Neural-network predictions for possibly hypothetical materials

Calculations on monoclinic Ca8Si3Fe (No. 8) with ML-r2SCAN yield a λ × ρ0 of 121 ×10⁻¹⁶ Ω m².